YCo4Zn8 [Cm, no. 8] | ML-DFT-r2SCAN | predicted band gap 0.00 eV
C14H8AgN5 [C2/c] | ML-r2SCAN+rVV10 | predicted band gap 1.93 eV
Pd3Sn4 [R-3m, no. 166] | ML-DFT-PBEsol | predicted band gap 0.00 eV
WZn11As24 [C222, no. 21] | ML-r2SCANh | predicted band gap 0.81 eV